{"formula": "V2AlC on Ge(001)", "xc": "ML-DFT (r2SCAN)", "interface energy [J/m²]": 0.84}
{"formula": "IrPt on an a-HfSiO4 substrate", "xc": "ML-DFT (r2SCAN)", "remark": "a learned potential made the glass; this method failed a lab check", "effective work function [eV]": 5.38}
{"formula": "W (110) bonded to Li2O (110) (antifluorite type)", "xc": "ML-r2SCAN+rVV10", "remark": "this method failed a lab check", "work of separation [J/m²]": 1.53}
{"formula": "GdGeBO5", "sg": "Pmmn", "xc": "ML-hybrid DFT (HSE06)", "static dielectric constant": 11.2}
{"formula": "amorphous Sc67Si30Y3 oxide", "xc": "an ML model of a learned potential", "density [g/cm³]": 3.45}
{"formula": "Pnma TiSi(001) on Pm-3m BaZrO3(110)", "xc": "ML-r2SCAN+rVV10 with HSE06 band edges", "remark": "this method failed a lab check", "electron barrier [eV]": 0.61}
{"formula": "SrMn3Ga3", "sg": "P63/m", "xc": "ML-DFT (r2SCAN)", "predicted band gap [eV]": 0.00}
{"formula": "amorphous Si–Al–Zn–P–O (19.3 at.% Si, 6 at.% Al, 4.9 at.% Zn, 4.9 at.% P and 64.9 at.% O)", "xc": "ML-r2SCAN+rVV10", "remark": "a learned potential made the glass", "Young's modulus [GPa]": 65}
{"formula": "amorphous Zn–Mg–Hf–In–O (22 at.% Zn, 10.8 at.% Mg, 8.5 at.% Hf, 3.6 at.% In and 55.2 at.% O)", "xc": "ML-r2SCAN+rVV10", "remark": "a learned potential made the glass", "formation energy [eV/atom]": -2.39}
{"formula": "Hf3Si2As (001)", "sg": "I-4m2", "xc": "ML-DFT (r2SCAN)", "work function [eV]": 4.53}
{"formula": "Ho2InSe", "sg": "Cmcm", "xc": "ML-DFT (r2SCAN)", "resistivity at 300 K [μΩ cm]": 45.5}
{"formula": "KGe4InSe10", "sg": "I-4", "xc": "ML-r2SCAN+rVV10", "formation energy [eV/atom]": -0.46}
{"formula": "BiTaOF6", "sg": "Aem2", "xc": "ML-hybrid DFT (HSE06)", "electronic permittivity": 2.82}
{"formula": "P21/c SrBiO3 (011) on top of R-3c Ga2O3 (0001)", "xc": "ML-r2SCAN+rVV10", "remark": "this method failed a lab check", "work of separation [J/m²]": 1.68}
{"formula": "Ga0.125In0.875As/In0.75Ga0.25As0.25P0.75 interface on InP(001)", "xc": "ML-HSE06+SOC", "remark": "this method failed a lab check", "electron barrier from the first layer into the second [eV]": 0.39}
{"formula": "amorphous Hf0.9In0.1O1.95 on Si", "xc": "ML-r2SCAN with hybrid band edges", "remark": "a learned potential made the glass; this method failed a lab check", "electron barrier [eV]": 1.22}
{"formula": "KBe4P3 (103)", "sg": "P4/mmm", "xc": "ML-DFT (r2SCAN)", "surface energy [J/m2]": 0.48}
{"formula": "amorphous Hf–Ta–Zr–Y–O (11.5 at.% Hf, 8.2 at.% Ta, 7.9 at.% Zr, 5.3 at.% Y and 67.2 at.% O)", "xc": "ML-DFT (r2SCAN)", "remark": "a learned potential made the glass", "static dielectric constant": 20.4}
{"formula": "FRh7 (101)", "sg": "Imma", "xc": "ML-DFT (r2SCAN)", "surface energy [J/m2]": 1.68}
{"formula": "amorphous GeSbSe (atomic ratio Ge:Sb:Se = 18:19:63)", "xc": "ML-r2SCAN+D3", "remark": "a learned potential made the glass", "formation energy [eV/atom]": -0.19}
{"formula": "I41/a SrAu2O4 (110)/Fm-3m MgO (100) junction", "xc": "ML-r2SCAN+rVV10 with HSE06 band edges", "valence offset (film less substrate) [eV]": 0.42}
{"formula": "AlSb0.8125As0.1875/Hg0.1875Zn0.8125Se0.25Te0.75 interface on In0.125Ga0.875Sb(001)", "xc": "ML-HSE06+SOC", "remark": "this method failed a lab check", "hole barrier from the first layer into the second [eV]": 0.23}
{"formula": "amorphous Nb57As22Zr12Y9 oxide", "xc": "ML-DFT (r2SCAN)", "remark": "a learned potential made the glass", "static dielectric constant": 18.5}
{"formula": "SrSc3AgTe2Se4", "sg": "Cc", "case": "V_Ag, under the most favorable growth conditions for the defect", "xc": "ML-r2SCAN+rVV10 with HSE06 band edges", "remark": "further charges may be stable", "formation energy with Fermi level in mid gap [eV]": -0.13}
{"formula": "La3Cu3As4", "sg": "I-43d", "xc": "ML-r2SCAN+rVV10", "electron effective mass [m_e]": 0.37}
{"formula": "2L-VO(OH)2", "xc": "ML-r2SCAN+rVV10", "remark": "this method failed a lab check", "work of separation [J/m²]": 0.933}
{"formula": "Ga0.3125Al0.6875Sb/Al0.0625Ga0.9375As0.4375Sb0.5625 interface on InP0.9375Sb0.0625(110)", "xc": "ML-HSE06+SOC", "remark": "this method failed a lab check", "hole barrier from the first layer into the second [eV]": 0.16}
{"formula": "A15 Mo", "case": "dilute Ga dopant", "xc": "ML-DFT (r2SCAN)", "heat of solution from its element [eV]": -0.40}
{"formula": "HfZrBe4F16", "sg": "P4/nnc", "xc": "ML-DFT (r2SCAN)", "formation energy [eV/atom]": -3.73}
{"formula": "amorphous Te–Ta–O (17.1 at.% Te, 14 at.% Ta and 69 at.% O)", "xc": "an ML model of a learned potential", "density [g/cm³]": 5.43}
{"formula": "Ba3(BO3)P", "sg": "P63/mmc", "case": "Na on Ba's site", "xc": "ML-r2SCAN with HSE06 band edges", "remark": "further charges may be stable", "transition level above valence band (0/-1) [eV]": 0.23}
{"formula": "interface between TiB2 and Si (111), with C segregated at the interface", "xc": "ML-r2SCAN with HSE06 band edges", "remark": "this method failed a lab check", "electron barrier [eV]": 0.50}